ML-r²SCAN+rVV10 predicts that actinium triiodide (space group Cmcm) (at T = 300 K) has a monoisotopic lattice thermal conductivity of 1.20 W/m·K.
ML-r2SCAN predicts that Li2MoN2 (space group P63/mmc) (temperature: 300) has a κ_L (avg., isotopically pure, 300 K, r2SCAN-BTE) of 57 W/m·K.
ML-r2SCAN predicts that KNa3Cu2As2 (space group Fdd2) has a κ_L (avg., isotopically pure, 300 K, r2SCAN-BTE) of 1.06 W/m·K.
ML-r²SCAN+rVV10 gives IrAsTe (space group P213) (temperature: 300) a κ_L (avg., isotopically pure, 300 K, r2SCAN-BTE) of 26.0 W/m·K.